{"formula": "P41212 TeO2(101) covered by I4/mcm Co2B(110)", "xc": "ML-r2SCAN+rVV10 with HSE06 band edges", "remark": "this method failed a lab check", "Schottky barrier Φ_n [eV]": 1.76}